At the ML-r²SCAN+rVV10 with HSE06 band edges level, a Ge vacancy (VGe) in orthorhombic As1 Ge1 Mg1 P1 in I2_12_12_1, orthorhombic (remark: further charges may be stable) shows a transition level above valence band (+1/0) of 0.33 eV.
According to ML-r²SCAN and r²SCAN+rVV10, hexagonal Li3 Sb1 in P6_3/mmc, hexagonal has an electronic permittivity of 7.36.
At the ML-r²SCAN+rVV10 level, monoclinic Cu2 Se3 Si1 in Cc, monoclinic shows a mean linear thermal expansion at 300 K of 10.6 ppm/K.
According to ML-r²SCAN, quasi-harmonic to first order, rhombohedral Be1 Gd1 O4 Sc1 in R-3, rhombohedral has a mean linear thermal expansion at 300 K by r2SCAN of 6.4 10⁻⁶/K.
At the ML-r²SCAN+rVV10 level, cubic S6 Sc2 Sr1 Ti1 in P2_13, cubic shows a hole mass of 1.09 m_e.
According to ML-r²SCAN+U+rVV10, tetragonal F6 Na1 Ni1 Rb2(101) surface in I4/mmm, tetragonal has an ionization potential of 5.66 eV.
At the ML-r²SCAN+rVV10 level, amorphous Si76Ni24 oxide (remark: a learned potential made the glass) shows a formation energy of -2.77 eV/atom.
At the ML-RPBE level, tetragonal Co5 Ga2 Mg2 V1(211) surface in P4/mbm, tetragonal shows an adsorption energy of H by RPBE of -0.76 eV.